Surrogate-model predictions for materials that may not exist:

1. Ca8CoSiRu (P4mm): ML-r²SCAN plasma frequency 2.05 eV
2. Sc2Zn3Ga3 (Pmmm): ML-r²SCAN plasma frequency 5.65 eV
3. Tb3Zn4Ag8Sn6Ge3 (R-3): ML-r²SCAN plasma frequency 3.12 eV
4. Nb2Ga3Zn4Sn (P-4m2): ML-r²SCAN plasma frequency 3.54 eV
5. YTi4Mn5 (P4/mmm): ML-r²SCAN plasma frequency 3.79 eV
6. MoFe2 (Fd-3m): ML-r²SCAN plasma frequency 3.63 eV
7. HfZnMn (Pnma): ML-r²SCAN plasma frequency 2.23 eV
8. YMg4Ag2 (R-3m): ML-r²SCAN plasma frequency 4.89 eV
9. YMg3Al (I4mm): ML-r²SCAN plasma frequency 4.18 eV
10. Y2PtSe2 (Pmm2): ML-r²SCAN plasma frequency 1.23 eV
11. IrW6Se8 (R-3): ML-r²SCAN plasma frequency 1.45 eV
12. FeH2 (Fm-3m): ML-r²SCAN plasma frequency 3.86 eV
13. PdAuZnIn (F-43m): ML-r²SCAN plasma frequency 8.56 eV
14. ZrRhIrGa (I-4m2): ML-r²SCAN plasma frequency 5.06 eV
15. In3SbS2 (Immm): ML-r2SCAN+rVV10 plasma frequency 5.07 eV
16. La2Pt5Pb3 (C2/c): ML-r²SCAN plasma frequency 2.48 eV
17. AgIn2Te4 (I-4): ML-r2SCAN+rVV10 plasma frequency 2.56 eV
18. SrLi6Zn6 (Im-3m): ML-r²SCAN plasma frequency 5.47 eV
19. Mn2Ge (Fmmm): ML-r²SCAN plasma frequency 2.76 eV
20. Ba9Bi3N2 (P-3m1): ML-r2SCAN+rVV10 plasma frequency 2.02 eV
21. BaSr4Ca (P4/mmm): ML-r²SCAN plasma frequency 2.22 eV
22. Mg5In4Sn2 (Pbam): ML-r²SCAN plasma frequency 6.31 eV
23. ScGeSe (I4/mmm): ML-r²SCAN plasma frequency 5.20 eV
24. PbTiO2 (C2/m): ML-r2SCAN+U plasma frequency 5.15 eV